The following values are all machine-learning estimates of the named functional's results, rather than calculations or measurements. Some random noise has been added.

Question: For Li(110) on Nb-terminated NbB2(0001) with 2.4e14 sulfur atoms per square centimetre between them (remark: this method has passed no lab check, and failed one on pairs that react), what is the interfacial work of separation (both surfaces relaxed, impurity retained by the one that binds it more strongly) in surrogate r2SCAN+rVV10? Answer: about 2.35 J m⁻².
At the surrogate DFT-r2SCAN level, the work of adhesion (energy per area to part the interface into relaxed surfaces, leaving the impurity where the energy is lower) for Ni(111)/Y2SiO5(-111) with 9.2 atoms/nm² of oxygen between film and substrate (remark: not checked against measurements) is 0.8 J m⁻².
Based on surrogate r2SCAN+rVV10, the relaxed work of separation for the Ni(001)/Pd-terminated PdCoO2(0001) interface after the addition of 5.2e14 atoms/cm² of oxygen (remark: this method has passed no lab check, and failed one on pairs that react) is estimated at 3.37 J m⁻².
System: the Sn(100)-on-Mo2N(100) interface carrying magnesium at a dose of 2.0e14 cm^-2 (remark: this method has passed no lab check, and failed one on pairs that react); functional: surrogate r2SCAN+rVV10; work of separation: 2.2 J m⁻².
For the relaxed separation energy per unit area for the CuPd(110)/WO2(100) interface with a sheet density of 5.4e14 fluorine atoms per cm² (remark: not checked against measurements), the surrogate DFT-r2SCAN value is about 0.0 J m⁻².
In the case of a layer of Co(0001) on a substrate of VB(111) with nitrogen impurities at 5.7e14 cm⁻² sandwiched between them (remark: not checked against measurements), the relaxed interfacial work of separation from surrogate DFT-r2SCAN is about 4.06 J m⁻².
Based on surrogate r2SCAN+rVV10, the relaxed separation work for an interface holding nitrogen at a coverage of 1.38 ML between Bi(0001) and NiSi(210) (remark: this method has passed no lab check, and failed one on pairs that react) is estimated at 1.1 J m⁻².
Next is Ni(111) bonded to rock salt-type TaN(001) with a sheet density of 7.3e14 sulfur atoms per cm² in between (remark: this method has passed no lab check, and failed one on pairs that react), where surrogate r2SCAN+rVV10 puts the work of separation at 1.7 J m⁻².
[surrogate r2SCAN+rVV10] The separation energy per unit area (after relaxation, impurity kept on the side that minimizes the energy) for the Li(110)/N-terminated Ta2N(-12-11) stack with sulfur at an areal density of 3.9 nm^-2 between the layers (remark: this method has passed no lab check, and failed one on pairs that react) is 1.94 J m⁻².
With exchange and correlation described by surrogate DFT-r2SCAN, the work of separation after relaxation for the NiAl(110)/Ti2N(110) boundary decorated with fluorine at a coverage of 0.58 ML (remark: not checked against measurements) is 0.0 J m⁻².
With surrogate r2SCAN+rVV10, the separation energy per unit area (after relaxation, impurity kept on the side that minimizes the energy) for Cu(111) on TaSi2(0001) with sulfur impurities at 2.5e14 cm⁻² between them (remark: this method has passed no lab check, and failed one on pairs that react) is 2.2 J m⁻².
Within the surrogate r2SCAN+rVV10 approximation, the film-substrate work of separation (including relaxation, with the impurity remaining on the surface where it is more stable) for Ag(111) on MoO2(-101) with sulfur at 0.93 monolayer coverage between them (remark: this method has passed no lab check, and failed one on pairs that react) takes the value 0.6 J m⁻².
For the Ag(111)/Hf-terminated HfB2(0001) boundary decorated with boron at a dose of 8.4e14 cm^-2 (remark: not checked against measurements), the relaxed work of separation (impurity left on the energetically preferred surface) expected from surrogate DFT-r2SCAN is about 2.72 J m⁻².
Turning to Cu(001) on C-terminated WC(0001) with an amount of hydrogen equivalent to 1/2 ML where the two meet (remark: this method has passed no lab check, and failed one on pairs that react), the surrogate r2SCAN+rVV10 impurity-modified work of separation amounts to about 2.10 J m⁻².
According to surrogate DFT-r2SCAN, the work of separation after relaxation for the W(110)/TiC(001) boundary decorated with 7.1 atoms/nm² of carbon (remark: not checked against measurements) equals about 3.2 J m⁻².
Based on surrogate DFT-r2SCAN, the relaxed work of separation (cost per unit area of detaching the film, with the impurity on the more favourable face) for the Co(0001)-on-Y2SiO5(-111) interface carrying 13.2 atoms of fluorine per square nanometre (remark: not checked against measurements) is estimated at about 1.1 J m⁻².
